Estimates from a network trained on simulations

Calculations on Pb(001) bonded to lithium niobate-structured LiTaO3(11−20) with ML-r2SCAN+rVV10 with HSE06 band edges yield an n-type Schottky barrier of 0.9 eV. Calculations on Pb(001) on Y2Si2O7(111) (thortveitite structure) with ML-r2SCAN+rVV10 with HSE06 band edges yield an n-type Schottky barrier of 2.6 eV. With ML-r2SCAN+rVV10 with HSE06 band edges, we obtain for Cr(110) bonded to zabuyelite-structured Li2CO3(001) an n-type Schottky barrier of 3.2 eV. Calculations on Cu(111) on GaPO4(01−12) (berlinite structure) with ML-r2SCAN+rVV10 with HSE06 band edges yield an n-type Schottky barrier of 2.5 eV.